Predictions of a model fitted to DFT for real and hypothetical materials (not calculations)

Crystal	Space group	Theory	Remark	Result
amorphous SiO2–HfO2 dielectric stack incorporating a layer of Y–Zr–O with cation fractions of 50% Y and 50% Zr	-	ML-DFT-r2SCAN	a learned potential made the glass; this method failed a lab check; the HfO2 is largely crystalline	ΔVt -0.230 V
orthorhombic K6MgCl8 (1 0 0)	Cmce	ML-DFT-r2SCAN	-	r²SCAN ΔE_ads(H) 1.80 eV
orthorhombic copper stannate	Pmma	ML-PBEsol+U	-	high-frequency dielectric constant ε∞ 5.22
a-Si-Mg-La-Al-O-N (cation ratio Si:Mg:La:Al = 62:17:11:10, N/(N+O) = 0.35)	-	ML-DFT-r2SCAN	a learned potential made the glass	DC dielectric constant 9.6